Within ML-DFT (r2SCAN), Sr4Cu2WMoO12 [P4/m, no. 83] (300 K) is found to have a κ_L (isotopically pure) of 2.31 W/m·K.
amorphous Ta–Ge–Al–O (15.7 at.% Ta, 11.3 at.% Ge, 4.4 at.% Al and 68.6 at.% O) was studied in ML-r2SCAN with HSE06's shift (remark: a learned potential made the glass; this method failed a lab check), where its predicted E_Tauc equals 4.98 eV.
Rb2As6O6I3 [P-31m, no. 162] was studied in ML-DFT (r2SCAN), where its formation enthalpy equals -1.09 eV/atom.
amorphous FeCoTa (atomic ratio Fe:Co:Ta = 57:34:9) was studied in ML-DFT (r2SCAN) (remark: a learned potential made the glass), where its formation energy equals 0.08 eV/atom.